Surrogate-model predictions

According to estimated HSE06, Cd at an In site next to an extra, interstitial O atom in bixbyite In2O3 (remark: shallow levels aren't counted) has a transition level above valence band (+1/0) of 1.14 eV.
At the ML-HSE06 level, a complex of a molybdenum atom occupying a hafnium site and substitutional tellurium on the oxygen sublattice in monoclinic HfO2 (remark: shallow levels aren't counted) shows a location of ε(+6/+4) above the valence band edge of 0.9 eV.
At the surrogate HSE06 level, As on In's site next to Cu on In's site in zinc-blende InP (remark: shallow levels aren't counted) shows a 0/-1 ionization level above the VBM of 1.16 eV.
According to estimated HSE06, a La atom occupying a Ga site next to an extra, interstitial Co atom in zinc-blende GaP (F-43m) (remark: shallow levels aren't counted) has a ε(+1/0) referenced to the valence band edge of 1.87 eV.
According to estimated HSE06, the Mn_i defect and a single Al vacancy on neighbouring sites in α-Al2O3 (remark: shallow levels aren't counted) has a position of the +3/+2 level above the VBM of 0.95 eV.
At the estimated HSE06 level, a complex of Y on the Zr sublattice and Sc at a site normally held by Hf at nearest-neighbour separation in Hf0.5Zr0.5O2 in hafnia's polar orthorhombic form, with Hf and Zr in alternate (001) planes (remark: shallow levels aren't counted) shows a transition level above valence band (0/-2) of 1.15 eV.
According to ML-HSE06, As substituting for N and one W atom in place of a host Ga atom side by side in wurtzite GaN (remark: shallow levels aren't counted) has a +3/+2 level relative to the VBM of 1.15 eV.
At the ML-estimated HSE06 level, a complex of the Ca-on-Ge substitution and C at a site normally held by Ge at nearest-neighbour separation in quartz-type GeO2 (remark: shallow levels aren't counted) shows a ε(-1/-2) referenced to the valence band edge of 2.97 eV.
According to ML-predicted HSE06, a complex of O occupying one As site and the F-on-As substitution at nearest-neighbour separation in zinc-blende GaAs (remark: shallow levels aren't counted) has a position of the +3/+1 level above the VBM of 0.28 eV.
At the ML-HSE06 level, the Mg_Ga-Si_Ga complex in InGaZnO4 (P2/m) (an ordered alloy) (remark: shallow levels aren't counted) shows a transition level above valence band (+1/0) of 0.15 eV.
According to surrogate HSE06, Cl substituting for N next to the C_B substitutional defect in cubic BN (remark: shallow levels aren't counted) has a ε(0/-1) above the valence band maximum of 5.34 eV.
According to ML-estimated HSE06, substitutional Ca on the Zn sublattice next to Mn at a Zn site in zinc-blende ZnS (F-43m) (remark: shallow levels aren't counted) has a ε(0/-1) above the valence band maximum of 2.71 eV.
At the ML-predicted HSE06 level, the P_O-F_i pair in hafnon, HfSiO4 (remark: shallow levels aren't counted) shows a location of ε(+2/+1) above the valence band edge of 2.54 eV.
At the surrogate HSE06 level, one C atom in an interstitial position and a single Ni interstitial side by side in Si-I (remark: shallow levels aren't counted) shows a 0/-1 ionization level above the VBM of 0.98 eV.
According to estimated HSE06, Sc at a site normally held by Zr adjacent to an extra O atom between lattice sites in monoclinic ZrO2 (remark: shallow levels aren't counted) has a (-1/-3) level measured from the valence band maximum of 2.68 eV.
At the estimated HSE06 level, a complex of a single Ga atom replacing C and one Se atom in place of a host C atom at nearest-neighbour separation in 4H-SiC (remark: shallow levels aren't counted) shows a location of ε(+1/0) above the valence band edge of 2.86 eV.
According to estimated HSE06, the V_Mg defect adjacent to Cl at a site normally held by O in MgO (Fm-3m) (remark: shallow levels aren't counted) has a (+2/+1) level measured from the valence band maximum of 0.12 eV.
At the ML-predicted HSE06 level, Li on Be's site next to interstitial Co in wurtzite BeO (P63mc) (remark: shallow levels aren't counted) shows a ε(+2/+1) − E_V of 1.41 eV.
According to ML-predicted HSE06, a complex of a Fe_Sr substitution and La on the Sr site in tetragonal SrTiO3 (remark: shallow levels aren't counted) has a +1/0 level relative to the VBM of 2.95 eV.
According to surrogate HSE06, Ta substituting for La immediately neighbouring one Ga atom in place of a host La atom in A-La2O3 (remark: shallow levels aren't counted) has a transition level above valence band (0/-1) of 4.56 eV.
At the ML-predicted HSE06 level, the nearest-neighbour pair of As occupying one C site and Au substituting for C in C (Fd-3m) (remark: shallow levels aren't counted) shows a transition level above valence band (-1/-2) of 4.55 eV.
At the estimated HSE06 level, an extra, interstitial hydrogen atom paired with an extra, interstitial nitrogen atom in cubic Sc2O3 (remark: shallow levels aren't counted) shows a ε(+2/0) − E_V of 2.08 eV.
According to ML-estimated HSE06, F replacing an O atom next to interstitial Cr in rutile SnO2 (P42/mnm) (remark: shallow levels aren't counted) has a ε(+2/+1) above the valence band maximum of 2.15 eV.
At the ML-estimated HSE06 level, Be on Ce's site next to interstitial C in ceria (CeO2) (Fm-3m) (remark: shallow levels aren't counted) shows a thermodynamic charge transition level (0/-2) from the valence band of 3.12 eV.
At the ML-predicted HSE06 level, the Br_Te-I_Te complex in zinc-blende CdTe (remark: shallow levels aren't counted) shows a +2/0 charge-state transition energy above the VBM of 1.46 eV.
At the ML-predicted HSE06 level, Nb substituting for Ti beside Br substituting for O in rutile TiO2 (P42/mnm) (remark: shallow levels aren't counted) shows a ε(+2/+1) − E_V of 3.08 eV.
At the ML-predicted HSE06 level, a nearest-neighbor pair of a Te atom occupying an O site and Ca in place of one Ga atom in β-Ga2O3 (remark: shallow levels aren't counted) shows a +1/-1 level, VBM-referenced of 2.19 eV.
At the ML-estimated HSE06 level, the 1NN complex of the Ga monovacancy with Cu at a site normally held by In in CuAu-type InGaAs2 (an ordered alloy) (remark: shallow levels aren't counted) shows a (0/-1) level measured from the valence band maximum of 0.05 eV.
According to ML-HSE06, one Te atom in place of a host O atom with Zr on the Si sublattice as its nearest neighbour in alpha-quartz SiO2 (P3221) (remark: shallow levels aren't counted) has a (0/-1) level measured from the valence band maximum of 6.97 eV.
At the ML-estimated HSE06 level, the first-neighbour pair formed by the C_O substitutional defect and W at a site normally held by Zr in zircon (ZrSiO4) (remark: shallow levels aren't counted) shows a position of the +2/+1 level above the VBM of 2.46 eV.
At the ML-predicted HSE06 level, Fe on Al's site next to Si on Al's site in wurtzite AlN (remark: shallow levels aren't counted) shows a +1/0 thermodynamic level (from VBM) of 2.74 eV.
At the ML-predicted HSE06 level, C substituting for N paired with In substituting for Si in beta-Si3N4 (P63/m) (remark: shallow levels aren't counted) shows an energy of the +2/+1 transition above the valence band top of 0.34 eV.